Estimated by a model fitted to DFT

At the ML-predicted r²SCAN+rVV10 level, LaH₂(111) grown on CaGeN₂(110) (remark: this method failed a lab check: work of separation) shows a W_sep of 1.92 J/m².

According to ML-predicted r²SCAN+rVV10, CuSe₂(101) grown on TaRuSb(100) (remark: this method failed a lab check: work of separation) has a W_sep of 2.36 J/m².

At the ML-predicted r²SCAN+rVV10 level, Pm-3m TbZn(110) on P-3m1 CaZn2As2(0001) (remark: this method failed a lab check: work of separation) shows a W_sep of 1.73 J/m².

At the ML-predicted r²SCAN+rVV10 level, Mg(10-11) grown on tetragonal GeO₂(100) (remark: this method failed a lab check: work of separation) shows a W_sep of 1.92 J/m².